compound & method & unrelaxed work of separation [J/m²] \\
\hline
nickel disilicide (111) contact to 1L bismuth oxyiodide & ML-r2SCAN+rVV10 & 0.28 \\
vanadium diselenide contact to 1L molybdenum diselenide & ML-r2SCAN+rVV10 & 0.32 \\
monolayer SnSe2 on Pb(110) & ML-r2SCAN+rVV10 & 0.70 \\
monolayer GaSe on Bi(0001) & ML-r2SCAN+rVV10 & 0.23 \\